Estimated by a model fitted to DFT

formula  space group  system  functional  result
m-hafnium dioxide  -  hafnium self-interstitial adjacent to a rhenium dopant on a hafnium site  surrogate HSE06  binding energy (positive if they attract) (between neutral defects) 2.46 eV
α-Al2O3  R-3c  Mn on Al's site next to a vacancy of Al  estimated HSE06  binding energy (positive if they attract) (between neutral defects) 2.46 eV
alpha-quartz silicon dioxide  #154  lithium at an interstitial site adjacent to a scandium dopant on a silicon site  ML-estimated HSE06  binding energy (positive if they attract) (between neutral defects) 7.43 eV
diamond cubic silicon  #227  nitrogen at an interstitial site adjacent to palladium on a lattice site  estimated HSE06  binding energy (positive if they attract) (Pd_Si(-1) + N_i(0) → Pd_Si–N_i(-1)) 1.5 eV
boron nitride  #216  zirconium dopant on a boron site adjacent to a hafnium dopant on a boron site  ML-estimated HSE06  binding energy (positive if they attract) (Hf_B(+1) + Zr_B(0) → Hf_B–Zr_B(+1)) 0.88 eV
wurtzite AlN  P63mc  W on Al's site next to a vacancy of N  ML-estimated HSE06  binding energy (positive if they attract) (W_Al(+3) + v_N(+1) → W_Al–v_N(+4)) -1.15 eV
beta-Ga2O3  C2/m  Re on Ga's site next to Ta on Ga's site  ML-HSE06  binding energy (positive if they attract) (Re_Ga(+1) + Ta_Ga(+2) → Re_Ga–Ta_Ga(+3)) -0.59 eV
wurtzite gallium(III) nitride  -  nickel at an interstitial site adjacent to a potassium dopant on a gallium site  surrogate HSE06  binding energy (positive if they attract) (K_Ga(0) + Ni_i(+1) → K_Ga–Ni_i(+1)) 1.64 eV